# Learned estimates of DFT results for real and hypothetical materials (not first-principles results)

We ran ML-DFT (r2SCAN) on Sc2TiIn6Se3 in Pmmm, No. 47 and found that its ε_2^inter(2 eV) is 19.7.